Mn<sub>2</sub>RhO<sub>6</sub> (11-21) in P-31m, #162 by an ML model of the study of adsorption in HSE06 (starting from r2SCAN's structures) → adsorption energy E<sub>ads</sub> of CO calculated with the HSE06 hybrid functional -1.3 eV
Tm<sub>3</sub>Cr<sub>2</sub> (001) in I4/mmm, #139 by ML-DFT-r2SCAN → E<sub>vac</sub> − E<sub>F</sub> 3.1 eV
CaAg on c-BN(001) by ML-r2SCAN with HSE06 band edges (remark: this method failed a lab check) → n-type Schottky barrier height 3.1 eV
Ba(110)/Ca-terminated CaZrO<sub>3</sub>(010) (orthorhombic perovskite structure) by ML-r2SCAN+rVV10 (remark: this method failed a lab check) → work of separation 0.8 J m⁻²